Calculated results with some random noise added

approximate HSE06 predicts that Mg on Hf's site next to Mg on Hf's site in polar orthorhombic HfO2 (remark: Mg_Hf–Mg_Hf(-4) may not be converged) has a transition level above valence band (-2/-4) of 2 eV.